Estimated by a model fitted to DFT

* cadmium telluride (110) (F-43m) deposited on SmSF(001) (P4/nmm): ML-estimated r2SCAN+rVV10 work of separation 0.24 J/m²
* Fd-3m Bi2Ir2O7(100) on C2/c YNbO4(010): ML-estimated r2SCAN+rVV10 (remark: this method failed a lab check: work of separation) work of separation 0.92 J/m²
* F-43m NiMnSb(111) on P4/mmm FePt(101): ML-estimated r2SCAN+rVV10 work of separation 3.49 J/m²
* LaZn5(11-21) (P6/mmm) deposited on YCo5(10-10) (P6/mmm): ML-estimated r2SCAN+rVV10 work of separation 3.39 J/m²
* palladium(110) (Fm-3m) deposited on Pt3Ge2(100) (Pnma): ML-estimated r2SCAN+rVV10 work of separation 3.65 J/m²
* Cmcm TaB(010) on P-3m1 MgCl2(0001): ML-estimated r2SCAN+rVV10 (remark: this method failed a lab check: work of separation) work of separation 0.57 J/m²
* KErTe2(0001) (R-3m) deposited on CaCd2As2(0001) (P-3m1): ML-estimated r2SCAN+rVV10 work of separation 0.41 J/m²
* ceria(111) (Fm-3m) deposited on ZnPdF6(0001) (R-3): ML-estimated r2SCAN+rVV10 work of separation 0.86 J/m²
* CaTi2O4(010) (Cmcm) deposited on cuprous oxide (111) (Pn-3m): ML-estimated r2SCAN+rVV10 (remark: this method failed a lab check: work of separation) work of separation 2.46 J/m²
* Fm-3m TaC(100) on P-6m2 GaSe(0001): ML-estimated r2SCAN+rVV10 (remark: this method failed a lab check: work of separation) work of separation 0.59 J/m²
* ThNi2(10-11) (P6/mmm) deposited on zirconium monosilicide (001) (Cmcm): ML-estimated r2SCAN+rVV10 work of separation 3.02 J/m²
* HoRh(111) (Pm-3m) deposited on NbAu2(10-10) (P6/mmm): ML-estimated r2SCAN+rVV10 work of separation 4.11 J/m²
* magnesium aluminate (110) (Fd-3m) deposited on strontium hafnate (001) (Pnma): ML-estimated r2SCAN+rVV10 work of separation 2.84 J/m²
* NbGa3(112) (I4/mmm) deposited on TaRu(110) (P4/mmm): ML-estimated r2SCAN+rVV10 work of separation 4.19 J/m²
* film of titanium(0001) on lithium gallate (010) (β-NaFeO2 structure): ML-estimated r2SCAN+rVV10 (remark: this method failed a lab check: a work of adhesion's change between two substrates) work of separation 3.67 J/m²
* Pm-3m ScAl3(111) on Pm-3m SrTl(110): ML-estimated r2SCAN+rVV10 work of separation 1.52 J/m²
* film of gold(111) on sodium tantalate (001) (orthorhombic perovskite structure): ML-estimated r2SCAN+rVV10 (remark: this method failed a lab check: a work of adhesion's change between two substrates) work of separation 0.56 J/m²
* I4/m Nb5Te4(100) on Fm-3m K2S(110): ML-estimated r2SCAN+rVV10 (remark: this method failed a lab check: work of separation) work of separation 0.24 J/m²
* palladium ditelluride (0001) (P-3m1) deposited on lead sulfide (110) (Fm-3m): ML-estimated r2SCAN+rVV10 (remark: this method failed a lab check: work of separation) work of separation 0.49 J/m²
* trivanadium silicide (110) (Pm-3n) deposited on tantalum disilicide (10-10) (P6422): ML-estimated r2SCAN+rVV10 work of separation 5.74 J/m²
* silver gallium sulfide (103) (I-42d) deposited on CuRhO2(11-20) (R-3m): ML-estimated r2SCAN+rVV10 work of separation 1.47 J/m²
* Hf3Ge(110) (P42/n) deposited on zirconium digermanide (010) (Cmcm): ML-estimated r2SCAN+rVV10 work of separation 4.55 J/m²
* Pm-3m TbMg(100) on Fm-3m Th(100): ML-estimated r2SCAN+rVV10 work of separation 2.05 J/m²
* Fm-3m Cs2TeBr6(100) on C2/m PaOBr3(10-1): ML-estimated r2SCAN+rVV10 work of separation 0.2 J/m²